Within ML-r2SCAN, Cu4 Gd3 Sn4 (Immm, #71) is found to have an intraband plasma frequency of 2.90 eV.